Estimates, from a fitted model

For each compound: ML-estimated ΔH_f [eV/atom]; ML-estimated Young modulus [GPa]; ML-estimated thermal conductivity [W/(m K)]; ML-estimated volume per atom [Å³]
TaCu3 | 0.03 171 45.1 13.27
Hg2La6Si3O5 | -2.29 90 3.19 21.6
TlHO | -0.77 20.1 1.68 16.52
Yb2Hf | -0.02 43.2 5.3 32.1
CsPbI2.5Cl0.5 | -1.17 17.9 0.251 44.0
Mo3BaS10 | -0.80 37.2 1.40 23.3
LiSe | -1.04 40.3 1.60 19.82
dysprosium trihydride (DyH3) | -0.63 133 6.5 9.58
CoSb6 | -0.05 87 2.53 25.9
SmNaBr4 | -2.07 20.3 0.67 32.2
Cu3AsO4 | -0.92 66 3.02 12.17
Sb0.8P0.2I3 | -0.21 15.8 0.446 42.2
LiAg9Te5 | -0.22 34.2 0.229 23.3
Hf3Mg | -0.03 131 16.7 22.1
Tl5S3 | -0.33 20.3 0.74 28.0
LiIO2F2 | -1.52 39.2 0.86 13.74